Surrogate-model predictions

Within surrogate r2SCAN+rVV10, the hexagonal WC(10-11)/orthorhombic Ru2Si(001) interface is found to have a work of separation per unit area of 4.54 J/m^2.
the BiOCl(001) (matlockite structure)/Ir(111) interface was studied in surrogate r2SCAN+rVV10 (remark: this method failed a lab check: a work of adhesion's change between two substrates), where its interface separation energy equals 0.43 J/m^2.